Estimates, from a fitted model

For each compound: ML-estimated refractive index; ML-estimated average atomic volume [Å^3]; ML-estimated bulk modulus [GPa]; ML-estimated heat conductivity [W/(m K)]; ML-estimated linear thermal expansivity [ppm/K]
SrScGe0.25Si3.75N7: 2.22 11.17 190 5.8 4.9
OsF4 (osmium tetrafluoride): 1.94 13.26 28 3.14 18
BaSn0.98Pd0.02F4O0.08: 1.72 17.42 31 0.97 23
GaO12Rb2Ti4Y: 2.19 12.68 120 1.82 9
YbSmO3: 2.01 13.90 150 3.18 9
InP0.97Sb0.03: 3.19 25.6 68 25.1 4.6
Na3BePCO7: 1.50 11.59 53 1.49 20
Ni0.21Cr0.79NbO4: 2.34 11.01 180 3.01 6.3
Na0.06FeAg0.94S2O8: 1.83 12.53 57 2.45 10
GaBa3H3O5: 1.82 14.92 51 1.26 16
cubic KGeF3 (No. 221): 1.51 18.13 19 1.50 29
Mg0.11Hg0.89S: 2.74 24.5 57 0.79 7.0
HgTlK2F6: 1.60 18.55 43 1.10 20
BaCoBiO4: 2.22 15.93 65 1.67 12
SrNd2Te5O14: 2.04 16.02 53 1.08 15
Ho2BaS4: 2.40 25.4 66 1.62 12